Estimates, from a fitted model

For each compound: ML-estimated band gap [eV]; ML-estimated Young modulus [gigapascals]; ML-estimated volume per atom [Å³]; ML-estimated highest Γ-point phonon frequency [meV]
LiAuSe: 1.5 40.8 19.68 37
SrLiP: 2.1 85 22.0 48
Zr0.99Au0.01Se3: 1.1 55 23.7 37
GaBi2Se4F: 1.0 52 24.0 35
CsPS4: 3.0 15.4 29.9 80
BiSbTcO6: 1.9 74 14.43 110
Cd0.25Mn0.75Te: 2.1 32.0 30.8 24
Tl2SF6: 4.5 15.8 17.87 83
Ce5O7: 2.3 135 16.09 50
EuErAgS3: 2.0 77 22.7 33
Lu2SiS3: 1.9 110 20.5 51
Ba0.97Be0.03S (F-43m, no. 216): 3.7 64 32.0 27
K0.24Na0.76NbO3 (Pm, no. 6): 3.3 160 12.41 110
NaSe5: 1.8 20.1 27.6 32
BaSnS3: 1.7 68 24.7 42
ZnAg2Se2: 1.1 47.7 21.1 26